These calculated values have been blurred a little, so none is exact.

Checked the approximate HSE06 E_mig along [0 1 0] for Sn migration by the interstitial mechanism in InGaZnO4 (P2/m, ordered crystalline, charge +4) (remark: In r2SCAN a form with the displaced host atom further from the guest, or the host further rearranged, lies up to 0.9 eV below the lowest compact form) and got about 1.3 eV.
Entry for Zn(i) migration in silicon (Fd-3m, diamond-cubic, charge state +2): approximate HSE06 E_m (3D) = about 0.3 eV.
For the E_m (3D) of K(i) migration in germanium (Fd-3m, diamond-cubic, charge state +1), approximate HSE06 yields about 1.44 eV.
[approximate HSE06] The E_mig along [0 1 0] for Cu(i) migration in gallium(III) oxide (C2/m, β-phase, charge state +1) is about 0.2 eV.
Checked the approximate r²SCAN E_m (3D) for migration of the Ge(Si)–v(Si) pair in silicon carbide (F-43m, 3C, charge state 0, unpaired electrons: 2) and got about 4.78 eV.
We consider Ta migration by the interstitial mechanism in SnO (P4/nmm, tetragonal, charge +2, unpaired electrons: 1) (remark: r2SCAN's barrier changed by +0.33 eV from the smaller supercell to the larger, so it may not be converged in the cell's size; In r2SCAN a form with the displaced host atom further from the guest, or the host further rearranged, lies up to 0.5 eV below the lowest compact form), for which the approximate HSE06 (0 0 1) in-plane migration barrier is 2.24 eV.
Approximate r²SCAN predicts the E_m (3D) for Zn migration by the interstitial mechanism in GaAs (F-43m, zinc-blende, charge 0) to be 1.3 eV.
Going by approximate HSE06, the E_mig along [0 0 1] for migration of the Ta(Zr)–v(Zr) pair in zirconium dioxide (P21/c, monoclinic, charge state -3) should be 3.17 eV.
Question: For Zn migration by the vacancy mechanism in AlAs (F-43m, zinc-blende, on Al's site, paired with a vacancy of Al, charge -4) (remark: The guest and the vacancy have formal charges of one sign, so they may repel, and be kept together only by the definition), what is the E_m (3D) in approximate r²SCAN? Answer: about 2.0 eV.
Approximate HSE06 puts the (0 0 1) in-plane migration barrier for Ti(i) migration in boron nitride (P63/mmc, hexagonal, charge state +2, unpaired electrons: 2) at 1.25 eV.
The table lists the approximate r²SCAN E_m (3D) for N(i) migration in magnesium oxide (Fm-3m, rock-salt, charge state +1, unpaired electrons: 2) as 2.81 eV.
Our approximate r²SCAN estimate of the E_m (3D) for H(i) migration in copper(I) oxide (Pn-3m, cuprite, charge state +1) is about 0.1 eV.
For Ge(i) migration in tungsten disulfide (P63/mmc, bulk 2H, charge state 0) (remark: r2SCAN's barrier changed by -0.12 eV from the smaller supercell to the larger, so it may not be converged in the cell's size), the (0 0 1) in-plane migration barrier expected from approximate r²SCAN is about 1.1 eV.
The E_mig along [0 0 1] obtained with approximate HSE06 for Cr(i) migration in silicon nitride (P63/m, β-phase, charge state +2, unpaired electrons: 4) is about 0.1 eV.
Applied to migration of the Sn(Ge)–v(Ge) pair in germania (P42/mnm, rutile, charge state -4), approximate HSE06 gives the E_mig along [0 0 1] as 3.0 eV.
Within the approximate r²SCAN approximation, the E_m (3D) for interstitial vanadium diffusion in germanium (Fd-3m, diamond-cubic, charge state +1, unpaired electrons: 4) takes the value about 0.63 eV.
[approximate HSE06] The E_m (3D) for Zr(i) migration in germania (P42/mnm, rutile, charge state +4) (remark: In r2SCAN a form with the displaced host atom further from the guest, or the host further rearranged, lies up to 0.6 eV below the lowest compact form) is 1.22 eV.
For Ca(i) migration in beryllium oxide (P63mc, wurtzite, charge state +2) (remark: r2SCAN's barrier changed by +0.30 eV from the smaller supercell to the larger, so it may not be converged in the cell's size), we find the approximate HSE06 (0 0 1) in-plane migration barrier to be about 1.76 eV.
